Surrogate-model predictions for real and hypothetical materials (not simulated directly).

* orthorhombic La<sub>4</sub>Nb<sub>3</sub>Mo<sub>2</sub>N<sub>10</sub> (lanthanum niobium molybdenum nitride) (No. 71), neutral La monovacancy (V<sub>La</sub>), La-rich: ML-PBEsol formation energy E<sub>f</sub> 4.27 eV
* rhombohedral P<sub>2</sub>TeS<sub>6</sub> (No. 146), S-site F (F<sub>S</sub>): ML-HSE06 (remark: further charges may be stable) (0/1-) acceptor level above the valence band 1.32 eV
* Ni(001) on Mo2C(111) (ζ-Fe2N structure): ML-r²SCAN+rVV10 (remark: this method failed a lab check) work of separation (WoS) 4.08 J/m²
* rhombohedral magnesium hafnate (MgHfO<sub>3</sub>) (No. 148), (0001)-oriented surface, from the bulk band edges: ML-r2SCAN ionisation energy 6.02 eV
* Nb5Ir2Rh4 (P-1), (001) surface: ML-r2SCAN vacuum work function 4.48 eV
* MgZr30In9CuSb10 (Fmm2), (001) surface: ML-PBEsol E<sub>surf</sub> 1.58 J/m²
* monoclinic Sr<sub>3</sub>Ca<sub>2</sub>Be<sub>25</sub>Si<sub>3</sub>N<sub>24</sub> (No. 8): ML-r²SCANh electronic part of the relative permittivity (ε<sub>el</sub>) 4.40
* monoclinic ordered GeTe<sub>0.75</sub>S<sub>0.25</sub> (No. 12): ML-r²SCAN+rVV10 enthalpy of formation -0.04 eV per atom
* cubic Ca<sub>6</sub>Pb<sub>2</sub>NH (No. 225): ML-r2SCAN compression modulus 45.4 GPa
* amorphous CoBC (atomic ratio Co:B:C = 68:23:9): ML-r2SCAN (remark: a learned potential made the glass) density 8.01 g cm⁻³
* triclinic La<sub>3</sub>AgMn<sub>4</sub>O<sub>12</sub> (lanthanum silver manganese oxide) (No. 1): ML-r²SCAN+U modulus of rigidity 71 GPa
* trigonal AlCr<sub>3</sub>Te<sub>6</sub> (aluminum chromium telluride) (No. 163): ML-r2SCAN compression modulus 49.5 GPa
* monoclinic Cu<sub>2</sub>AgAu<sub>6</sub> intermetallic (No. 12): ML-r2SCAN predicted energy gap 0.00 eV
* hexagonal YbRh<sub>6</sub>As<sub>4</sub> (ytterbium rhodium arsenide) (No. 187): ML-r2SCAN modulus of rigidity 64 GPa
* Ag2CdSiSe2S2 (C2), Cu on Cd's site: ML-HSE06 (remark: further charges may be stable) (0/1-) acceptor level above the valence band 0.37 eV
* Ga<sub>0.25</sub>Al<sub>0.75</sub>As/Ga<sub>0.75</sub>In<sub>0.25</sub>As heterostructure, strained to MgS (110): ML-HSE06+SOC (remark: this method failed a lab check) conduction band step from Al<sub>0.75</sub>Ga<sub>0.25</sub>As to In<sub>0.25</sub>Ga<sub>0.75</sub>As -0.40 eV
* tetragonal Y<sub>3</sub>Co<sub>11</sub>B<sub>4</sub> (yttrium cobalt boride) (No. 99): ML-r2SCAN plasma frequency ω<sub>p</sub> 2.29 eV
* amorphous Si67Cu23B10 oxide: ML-r2SCAN (remark: a learned potential made the glass) low-frequency dielectric constant 4.75
* trigonal Mg<sub>3</sub>Al<sub>2</sub>As<sub>4</sub> (magnesium aluminum arsenide) (No. 164): ML-r²SCAN+rVV10 effective hole mass 0.48 m_e
* tetragonal Ba<sub>2</sub>ZrO<sub>4</sub> (barium zirconium oxide) (No. 139), Ba-site Na (Na<sub>Ba</sub>): ML-DD-RSH-CAM (remark: further charges may be stable) (0/1-) acceptor level above the valence band 1.80 eV
* orthorhombic Sc<sub>6</sub>Rh<sub>5</sub>Ag intermetallic (No. 71): ML-r2SCAN compression modulus 136 GPa
* Zn(0001)/MoO<sub>2</sub>(010) (tugarinovite type): ML-r²SCAN+rVV10 (remark: this method failed a lab check) work of separation (WoS) 0.62 J/m²
* orthorhombic ScAl<sub>5</sub>Zn<sub>2</sub>CdS<sub>12</sub> (No. 74): ML-GW (G0W0 from r²SCAN) predicted energy gap 3.00 eV
* hexagonal Fe<sub>3</sub>GePo<sub>2</sub> (No. 194): ML-r2SCAN predicted energy gap 0.00 eV